These calculated values have been blurred a little, so none is exact

A complex of La replacing Zr and N replacing O in HZO (Pc) (an ordered alloy) was studied in approximate DFT-HSE06, where its E_b for La_Zr^{-} + N_O^{2+} ⇌ (La_Zr–N_O)^{+} (isolated defects minus complex) equals 0.87 eV.
A complex of F replacing O and an O vacancy in monoclinic hafnium dioxide (P2_1/c) was studied in approximate DFT-HSE06, where its E_b for neutral defects (isolated defects minus complex) equals 0.85 eV.